Neural-network predictions for materials that may not exist

ML-r²SCAN gives tetragonal Al1 Ni1 Ti2 [#123] a reflectance (650 nm) of 51.0 %.

ML-r²SCAN predicts that hexagonal Au1 P4 Pd3 Pt3 Zn1 [#187] has a reflectance (650 nm) of 52.6 %.

ML-r²SCAN predicts that hexagonal B2 Ge1 Hf3 [#194] has a reflectance (650 nm) of 52.9 %.

ML-r²SCAN predicts that NiRu4Al5 [P4/mmm] has a reflectance (650 nm) of 49.6 %.

ML-r²SCAN predicts that Sr2Pd3Si2As [Immm] has a reflectance (650 nm) of 50.9 %.

ML-r²SCAN predicts that orthorhombic Ag5 Cu4 Ga2 [#69] has a reflectance (650 nm) of 77.5 %.

ML-r²SCAN gives orthorhombic As1 Sc1 Zr2 [#38] a reflectance (650 nm) of 54.6 %.

ML-r²SCAN gives tetragonal O3 Pt1 Y4 [#123] a reflectance (650 nm) of 58.3 %.

ML-r²SCAN predicts that monoclinic Ni1 O2 Se1 Y4 [#10] has a reflectance (650 nm) of 37.9 %.

ML-r²SCAN gives In4Au5Zn [P4/mmm] a reflectance (650 nm) of 84.1 %.

ML-r²SCAN predicts that tetragonal Au3 Pd4 Pt1 [#139] has a reflectance (650 nm) of 68.3 %.

ML-r²SCAN predicts that orthorhombic Ru4 Sc1 V3 [#47] has a reflectance (650 nm) of 60.7 %.

ML-r²SCAN gives triclinic Ag3 Al4 Si4 [#2] a reflectance (650 nm) of 61.6 %.

ML-r²SCAN predicts that tetragonal Cu3 Ti1 Zn2 [#100] has a reflectance (650 nm) of 56.3 %.

ML-r²SCAN gives cubic Hf1 Mo4 Sc1 [#216] a reflectance (650 nm) of 65.6 %.

ML-r²SCAN predicts that orthorhombic Ga1 In1 La1 [#62] has a reflectance (650 nm) of 53.8 %.

ML-r²SCAN predicts that orthorhombic La3 Sn4 [#63] has a reflectance (650 nm) of 51.7 %.

ML-r²SCAN predicts that monoclinic In2 Mg2 Zn3 [#12] has a reflectance (650 nm) of 80.9 %.

ML-r²SCAN gives hexagonal Cu1 H1 [#194] a reflectance (650 nm) of 41.8 %.

ML-r²SCAN predicts that trigonal Al2 Be2 Ni1 U1 [#164] has a reflectance (650 nm) of 55.9 %.

ML-r²SCAN predicts that tetragonal C1 Ge3 In2 Nb2 Se2 Ti6 [#123] has a reflectance (650 nm) of 50.8 %.

ML-r²SCAN gives monoclinic Al2 Ir2 Sn3 [#12] a reflectance (650 nm) of 49.6 %.

ML-r²SCAN gives cubic Ca3 Pd4 Y4 [#217] a reflectance (650 nm) of 60.7 %.

ML-r²SCAN gives orthorhombic ordered CuTe₀.₅S₀.₅ [#35] a reflectance (650 nm) of 75.1 %.